Estimates, from a fitted model

The ML-estimated electrical resistivity ρ of Al₃BaEu₂ is 61 μΩ cm at ambient temperature.